Li2BeTiO4 (space group Cc, No. 9)
functional: ML-HSE
remark: without LO-TO splitting
top zone-centre optical mode: 883 cm-1